Predictions of a model fitted to DFT for real and hypothetical materials (not calculations).

## Y$_3$Ir$_2$Ge$_4$ in C2/m, No. 12
ML-r²SCAN results
absorption of a small sphere in water (400 to 700 nm): 14.4 μm²/μm³

## Ni$_6$Mo$_2$Sb$_2$O$_{17}$ in R32, No. 155
ML-r2SCAN+U+rVV10 results
largest atomic moment: 1.67 μB

## Cu$_3$Rh$_5$ in Cmmm, No. 65
ML-r²SCAN results
interband ε2 (0.5 eV): 184

## La$_3$BiCu$_2$O$_8$ in P4mm, No. 99
ML-r²SCAN results
strongest infrared line's intensity: 3248 km/mol